Estimates from a network trained on simulations for materials that may not exist (not first-principles results)

With ML-r²SCAN+rVV10, we obtain for amorphous Ge14Sb15Se71 (remark: a learned potential made the glass) a ΔE_form of -0.13 eV atom⁻¹.
Calculations on amorphous In52W17Ga16Zn15 oxide with ML-r²SCAN+rVV10 (remark: a learned potential made the glass) yield a ΔE_form of -1.90 eV atom⁻¹.
With ML-r²SCAN+rVV10, we obtain for amorphous Si69Ca31 oxynitride with 32% N (remark: a learned potential made the glass) a ΔE_form of -2.48 eV atom⁻¹.
Calculations on Mo–Y–Ti glass (69 at.% Mo, 17 at.% Y and 14 at.% Ti) with ML-DFT-r2SCAN (remark: a learned potential made the glass) yield a ΔE_form of 0.28 eV atom⁻¹.